Neural-network predictions for materials that may not exist

[ML-r²SCAN with HSE06's shift] amorphous HfTiNbOx (Hf:Ti:Nb = 59:32:9) (remark: a learned potential made the glass; this method failed a lab check): estimated Tauc gap = 4.23 eV
[ML-r²SCAN with HSE06's shift] amorphous Ge–P–Se (32 at.% Ge, 35 at.% P and 33 at.% Se) (remark: a learned potential made the glass; this method failed a lab check): estimated Tauc gap = 0.92 eV
[ML-r²SCAN with HSE06's shift] amorphous Hf54P29Mg17 oxide (remark: a learned potential made the glass; this method failed a lab check): estimated Tauc gap = 5.96 eV
[ML-r²SCAN with HSE06's shift] amorphous AlTaHfOx (Al:Ta:Hf = 73:19:8) (remark: a learned potential made the glass; this method failed a lab check): estimated Tauc gap = 5.09 eV
[ML-r²SCAN with HSE06's shift] amorphous SiPAlOx (Si:P:Al = 49:30:21) (remark: a learned potential made the glass; this method failed a lab check): estimated Tauc gap = 7.41 eV
[ML-r²SCAN with HSE06's shift] amorphous Si-La-Al-O-N (cation ratio Si:La:Al = 38:36:26, N/(N+O) = 0.5) (remark: a learned potential made the glass; this method failed a lab check): estimated Tauc gap = 4.02 eV
[ML-r²SCAN with HSE06's shift] amorphous Si-B-O-N (cation ratio Si:B = 73:27, N/(N+O) = 0.44) (remark: a learned potential made the glass; this method failed a lab check): estimated Tauc gap = 5.18 eV
[ML-r²SCAN with HSE06's shift] amorphous Y54Si46 oxynitride with 18% N (remark: a learned potential made the glass; this method failed a lab check): estimated Tauc gap = 4.86 eV